Estimated by a model fitted to DFT

{"formula": "GaN", "case": "substitutional Mn on the Ga site complexed with substitutional Ge on the Ga site", "xc": "estimated HSE06", "pair binding energy (neutral pair from neutral constituents, positive if bound) [eV]": 2.12}
{"formula": "monoclinic HfO₂", "sg": "P2₁/c", "case": "substitutional Re on the Hf site complexed with substitutional C on the Hf site", "xc": "surrogate HSE06", "pair binding energy ((C_Hf–Re_Hf)••• formed from C_Hf× + Re_Hf•••, positive if bound) [eV]": 1.17}
{"formula": "A-type La₂O₃", "case": "substitutional Sr on the La site complexed with substitutional Be on the La site", "xc": "estimated HSE06", "pair binding energy (neutral pair from neutral constituents, positive if bound) [eV]": 0.99}
{"formula": "alpha-quartz SiO₂", "case": "substitutional Li on the Si site complexed with substitutional Li on the Si site", "xc": "ML-predicted HSE06", "pair binding energy ((Li_Si–Li_Si)′′ formed from Li_Si′ + Li_Si′, positive if bound) [eV]": 2.65}
{"formula": "Si", "case": "substitutional Sn complexed with substitutional Ag", "xc": "surrogate HSE06", "pair binding energy (EF = Ev + Eg/2, positive if bound) [eV]": 0.29}
{"formula": "ordered Hf₀.₅Zr₀.₅O₂", "sg": "Pc", "case": "interstitial O complexed with a Zr-site vacancy, compositionally ordered alloy", "xc": "ML-estimated HSE06", "pair binding energy ((V_Zr–Oᵢ)•• formed from V_Zr× + Oᵢ••, positive if bound) [eV]": 2.4}
{"formula": "corundum (Al₂O₃)", "case": "interstitial Al complexed with substitutional S on the O site", "xc": "ML-estimated HSE06", "pair binding energy ((S_O–Alᵢ)••••• formed from S_O•• + Alᵢ•••, positive if bound) [eV]": -1.38}
{"formula": "rutile GeO₂", "sg": "P4₂/mnm", "case": "substitutional Sn on the Ge site complexed with substitutional As on the Ge site", "xc": "ML-estimated HSE06", "pair binding energy ((As_Ge–Sn_Ge)• formed from As_Ge• + Sn_Ge×, positive if bound) [eV]": 0.03}